Approximate values from a learned model (not simulated directly)

ML-r2SCAN with hybrid band edges run on Si₀.₉Hf₀.₁O₂–SiGe₃ interface (remark: a learned potential made the glass; this method failed a lab check) finished: conduction band discontinuity (Si₀.₉Hf₀.₁O₂ relative to SiGe₃) = 3.89 eV
ML-r2SCAN with hybrid band edges run on Y₀.₆Pr₀.₄O₁.₀₉N₀.₂₇–GaN interface (remark: a learned potential made the glass; this method failed a lab check; 4f levels left out) finished: conduction band discontinuity (Y₀.₆Pr₀.₄O₁.₀₉N₀.₂₇ relative to GaN) = 0.94 eV
ML-r2SCAN with hybrid band edges run on Si₀.₈Sr₀.₂O₁.₈–GaN interface (remark: a learned potential made the glass; this method failed a lab check) finished: conduction band discontinuity (Si₀.₈Sr₀.₂O₁.₈ relative to GaN) = 3.38 eV
ML-r2SCAN with hybrid band edges run on Nb₀.₆Si₀.₄O₂.₃–SiGe₃ interface (remark: a learned potential made the glass; this method failed a lab check) finished: conduction band discontinuity (Nb₀.₆Si₀.₄O₂.₃ relative to SiGe₃) = 1.01 eV
ML-r2SCAN with hybrid band edges run on Ti₀.₆Dy₀.₄O₁.₃₁N₀.₃₃–4H-SiC interface (remark: a learned potential made the glass; this method failed a lab check; 4f levels left out) finished: conduction band discontinuity (Ti₀.₆Dy₀.₄O₁.₃₁N₀.₃₃ relative to 4H-SiC) = -0.60 eV
ML-r2SCAN with hybrid band edges run on amorphous Zr0.6Tm0.4O1.8 on InSb (remark: a learned potential made the glass; this method failed a lab check; 4f levels left out) finished: conduction band discontinuity (Zr₀.₆Tm₀.₄O₁.₈ relative to InSb) = 2.98 eV
ML-r2SCAN with hybrid band edges run on Nb₀.₉Ge₀.₁O₂.₄₅–4H-SiC interface (remark: a learned potential made the glass; this method failed a lab check) finished: conduction band discontinuity (Nb₀.₉Ge₀.₁O₂.₄₅ relative to 4H-SiC) = -0.10 eV
ML-r2SCAN with hybrid band edges run on Al₀.₇Zr₀.₃O₁.₆₅–InGaAs₂ interface (remark: a learned potential made the glass; this method failed a lab check) finished: conduction band discontinuity (Al₀.₇Zr₀.₃O₁.₆₅ relative to InGaAs₂) = 2.97 eV
ML-r2SCAN with hybrid band edges run on amorphous P0.6Al0.4O2.1 on Ge (remark: a learned potential made the glass; this method failed a lab check) finished: conduction band discontinuity (P₀.₆Al₀.₄O₂.₁ relative to Ge) = 4.50 eV
ML-r2SCAN with hybrid band edges run on amorphous SrO on InGaAs2 (remark: a learned potential made the glass; this method failed a lab check) finished: conduction band discontinuity (SrO relative to InGaAs₂) = 1.82 eV
ML-r2SCAN with hybrid band edges run on amorphous Nb0.9Al0.1O2.4 on Si (remark: a learned potential made the glass; this method failed a lab check) finished: conduction band discontinuity (Nb₀.₉Al₀.₁O₂.₄ relative to Si) = 0.19 eV
ML-r2SCAN with hybrid band edges run on amorphous Nb0.9Sm0.1O2.4 on 4H-SiC (remark: a learned potential made the glass; this method failed a lab check; 4f levels left out) finished: conduction band discontinuity (Nb₀.₉Sm₀.₁O₂.₄ relative to 4H-SiC) = -0.19 eV
ML-r2SCAN with hybrid band edges run on Be₀.₇Al₀.₃O₁.₁₅–GaN interface (remark: a learned potential made the glass; this method failed a lab check) finished: conduction band discontinuity (Be₀.₇Al₀.₃O₁.₁₅ relative to GaN) = 2.93 eV
ML-r2SCAN with hybrid band edges run on Ga₀.₈Al₀.₂O₁.₅–4H-SiC interface (remark: a learned potential made the glass; this method failed a lab check) finished: conduction band discontinuity (Ga₀.₈Al₀.₂O₁.₅ relative to 4H-SiC) = -0.76 eV
ML-r2SCAN with hybrid band edges run on Nb₂Si₂O₉–1L-WS₂ interface (remark: a learned potential made the glass; this method failed a lab check) finished: conduction band discontinuity (Nb₂Si₂O₉ relative to WS₂) = 0.41 eV
ML-r2SCAN with hybrid band edges run on IrO₁.₂₂N₀.₅₂–GaN interface (remark: a learned potential made the glass; this method failed a lab check) finished: conduction band discontinuity (Ir₁O₁.₂₂N₀.₅₂ relative to GaN) = 0.69 eV
ML-r2SCAN with hybrid band edges run on Lu₀.₇Ti₀.₃O₁.₆₅–4H-SiC interface (remark: a learned potential made the glass; this method failed a lab check) finished: conduction band discontinuity (Lu₀.₇Ti₀.₃O₁.₆₅ relative to 4H-SiC) = 0.09 eV
ML-r2SCAN with hybrid band edges run on Ta₀.₈Ga₀.₂O₂.₃–InGaP₂ interface (remark: a learned potential made the glass; this method failed a lab check) finished: conduction band discontinuity (Ta₀.₈Ga₀.₂O₂.₃ relative to InGaP₂) = 1.30 eV
ML-r2SCAN with hybrid band edges run on Hf₀.₉Mg₀.₁O₁.₉–1L-MoTe₂ interface (remark: a learned potential made the glass; this method failed a lab check) finished: conduction band discontinuity (Hf₀.₉Mg₀.₁O₁.₉ relative to MoTe₂) = 1.92 eV
ML-r2SCAN with hybrid band edges run on amorphous BaTiO3 on monolayer MoS2 (remark: a learned potential made the glass; this method failed a lab check) finished: conduction band discontinuity (BaTiO₃ relative to MoS₂) = 3.34 eV
ML-r2SCAN with hybrid band edges run on P₀.₈Ta₀.₂O₂.₅–GaN interface (remark: a learned potential made the glass; this method failed a lab check) finished: conduction band discontinuity (P₀.₈Ta₀.₂O₂.₅ relative to GaN) = 3.51 eV
ML-r2SCAN with hybrid band edges run on Si₀.₉Hf₀.₁O₂–InGaAs₂ interface (remark: a learned potential made the glass; this method failed a lab check) finished: conduction band discontinuity (Si₀.₉Hf₀.₁O₂ relative to InGaAs₂) = 4.62 eV
ML-r2SCAN with hybrid band edges run on N₀.₉Al₀.₁O₂.₄–GaN interface (remark: a learned potential made the glass; this method failed a lab check) finished: conduction band discontinuity (N₀.₉Al₀.₁O₂.₄ relative to GaN) = 2.77 eV
ML-r2SCAN with hybrid band edges run on amorphous La0.6Sc0.4O1.09N0.27 on GaN (remark: a learned potential made the glass; this method failed a lab check) finished: conduction band discontinuity (La₀.₆Sc₀.₄O₁.₀₉N₀.₂₇ relative to GaN) = 1.17 eV
ML-r2SCAN with hybrid band edges run on YO₁.₀₉N₀.₂₇–1L-WS₂ interface (remark: a learned potential made the glass; this method failed a lab check) finished: conduction band discontinuity (Y₁O₁.₀₉N₀.₂₇ relative to WS₂) = 2.60 eV
ML-r2SCAN with hybrid band edges run on Sc₀.₉Si₀.₁O₁.₅₅–1L-WS₂ interface (remark: a learned potential made the glass; this method failed a lab check) finished: conduction band discontinuity (Sc₀.₉Si₀.₁O₁.₅₅ relative to WS₂) = 2.37 eV
ML-r2SCAN with hybrid band edges run on Ga₀.₈Ge₀.₂O₁.₃₇N₀.₁₅–GaN interface (remark: a learned potential made the glass; this method failed a lab check) finished: conduction band discontinuity (Ga₀.₈Ge₀.₂O₁.₃₇N₀.₁₅ relative to GaN) = 0.44 eV
ML-r2SCAN with hybrid band edges run on Tm₀.₇La₀.₃O₁.₀₉N₀.₂₇–GaN interface (remark: a learned potential made the glass; this method failed a lab check; 4f levels left out) finished: conduction band discontinuity (Tm₀.₇La₀.₃O₁.₀₉N₀.₂₇ relative to GaN) = 1.14 eV
ML-r2SCAN with hybrid band edges run on Sr₀.₈Nb₀.₂O₁.₁₁N₀.₁₂–4H-SiC interface (remark: a learned potential made the glass; this method failed a lab check) finished: conduction band discontinuity (Sr₀.₈Nb₀.₂O₁.₁₁N₀.₁₂ relative to 4H-SiC) = -0.49 eV
ML-r2SCAN with hybrid band edges run on Ti₀.₉Sc₀.₁O₁.₉₅–1L-WS₂ interface (remark: a learned potential made the glass; this method failed a lab check) finished: conduction band discontinuity (Ti₀.₉Sc₀.₁O₁.₉₅ relative to WS₂) = 0.11 eV
ML-r2SCAN with hybrid band edges run on amorphous La0.5P0.5S1.22N0.52 on GaN (remark: a learned potential made the glass; this method failed a lab check) finished: conduction band discontinuity (La₀.₅P₀.₅S₁.₂₂N₀.₅₂ relative to GaN) = 1.80 eV
ML-r2SCAN with hybrid band edges run on amorphous Nb0.8Ti0.2O2.06N0.23 on 4H-SiC (remark: a learned potential made the glass; this method failed a lab check) finished: conduction band discontinuity (Nb₀.₈Ti₀.₂O₂.₀₆N₀.₂₃ relative to 4H-SiC) = -0.42 eV